Machine-learning estimates, not calculations

Task: estimate the ML-predicted r2SCAN+rVV10 result for tetragonal Ca4As2O(001) on top of SiC(110) (F-43m).
Answer: work of separation 1.8 J/m²